A fitted model's guesses for known or invented materials (not first-principles results):

We ran an ML model of the study of a defect (r2SCAN+rVV10, against HSE06's band edges) on the B_i defect in MgCaSn2As4 (space group I-4, tetragonal) (remark: further charges may be stable) and found that its defect formation energy E_f (EF at midgap, most favorable chemical potentials) is 3.22 eV.